Estimated by a model fitted to DFT

MgPd(110) (Pm-3m)/K$_{2}$SiF$_{6}$(110) (Fm-3m) stack
functional: estimated r²SCAN+rVV10
remark: this method failed a lab check: work of separation
ideal work of separation (W$_{sep}$): 0.36 J/m²